Source of all values: a machine-learned model estimating the named method's output, not calculations or measurements. Some random noise has been added.

The estimated HSE06 prediction for the binding energy Eb for neutral pair from neutral constituents (> 0 is attractive) of the Re(Al)–N(O) center in theta-alumina is 2.68 eV.
Using estimated HSE06, we find that the complex binding energy for neutral pair from neutral constituents (positive = bound) for the O vacancy paired with Re incorporated on the In sublattice in bixbyite In$_{2}$O$_{3}$ (#206) is -0.79 eV.
Based on estimated r2SCAN+rVV10, the relaxed film-substrate work of separation for the interface between TiN (001) and ThO₂ (110) containing 4.5e14 atoms/cm² of B (remark: this method failed a lab check: a work of adhesion's change between two substrates) is estimated at 1.0 J/m^2.
Estimated r2SCAN predicts the segregation energy per atom (most stable interface position minus a position inside the semiconductor) for H at an interstitial site where Ru₂Si meets Ge (110) (remark: an idealized interface) to be -1.54 eV.
Applied to a defect pair of a tungsten-on-silicon substitution and lithium at an interstitial site (W_Si–Li_i) in 4H-silicon carbide, estimated HSE06 gives the binding energy (positive if they attract) (between neutral defects) as 2.53 eV.
The entry for a single Bi atom replacing Si at the interface of Si (110) with an overlayer of YGe (CrB type) (remark: an idealized interface) records the estimated r2SCAN bulk-to-interface segregation energy as -0.9 eV.
The short answer is that the estimated HSE06 Eb (positive if bound) for neutral defects for the N–P complex (NO–PO) in monoclinic HfO2 is about 1.4 eV.
[estimated HSE06] The complex binding energy (positive if bound) for neutral defects for interstitial Au next to interstitial Au in diamond-cubic Ge (Fd-3m) is 1.6 eV.
Here the complex binding energy (neutral pair from neutral constituents, isolated defects minus complex) for Br on Si's site next to Se on Si's site in diamond cubic Si (Fd-3m) is given by estimated HSE06 as about 2.71 eV.
The estimated r2SCAN prediction for the interface segregation energy (referenced to the dopant inside the semiconductor, negative if the best interface site attracts it) of the V₃B₂/Si (111) heterointerface hosting an interstitial Pt atom (remark: an idealized interface) is about -2.5 eV.
Checked the estimated HSE06 binding energy Eb for neutral defects (energy cost of separating the pair) for C on Ge's site next to interstitial Al in zinc-blende SiGe (F-43m, an ordered alloy) and got 1.0 eV.
We consider an interstitial Cr atom at the Al₂Hf₂O₇/Si (100) interface (remark: an idealized interface; a learned potential made the glass), for which the estimated r2SCAN interfacial segregation energy (energy at the preferred interface site, taking the semiconductor interior as zero) is 0.3 eV.
Estimated r2SCAN+rVV10 puts the relaxed separation work for the interface between Ta (110) and Nb₂O₅ (111) containing an amount of S equivalent to 0.85 ML (remark: this method failed a lab check: a work of adhesion's change between two substrates) at 0.4 J/m^2.
Turning to an antimony–sulfur defect pair (Sb(Si)–S(i)) in silicon-I, the estimated HSE06 E_bind for neutral defects (> 0 is attractive) amounts to 0.9 eV.
Based on estimated HSE06, the binding energy of the added interstitial for the dopant-decorated vacancy B3V in diamond cubic Si (Fd-3m) after capturing an extra O atom between lattice sites (remark: all defects neutral) is estimated at about 2.1 eV.
For a vacancy of Ti next to interstitial Au in anatase TiO2 (I41/amd), the estimated HSE06 binding energy (positive if they attract) (between neutral defects) is 4.12 eV.
[estimated r2SCAN] The dopant segregation energy for the Li interstitial at the SiGe (110) face beneath a layer of Nb₃Ge (remark: an idealized interface) is -0.9 eV.
